# A fitted model's guesses for known or invented materials

Task: estimate the ML-r2SCAN result for amorphous W68P15Pt17 (remark: a learned potential made the glass).
Answer: gravimetric density 16.62 g/cm^3